{"formula": "RbAlTi2N4", "sg": "P2/m", "xc": "ML-r2SCAN+rVV10", "effective hole mass [mₑ]": 0.57}
{"formula": "FrLiPo", "sg": "P4/nmm", "xc": "ML-r2SCAN+rVV10", "effective hole mass [mₑ]": 1.01}
{"formula": "BaAuGaO4", "sg": "Pnna", "xc": "ML-r2SCAN", "effective hole mass [mₑ]": 2.61}
{"formula": "VTeWSe5S5", "sg": "P-1", "xc": "ML-HSE06 with spin-orbit coupling where it matters, averaged at 300 K", "HSE06 mean hole effective mass m_h* [mₑ]": 2.00}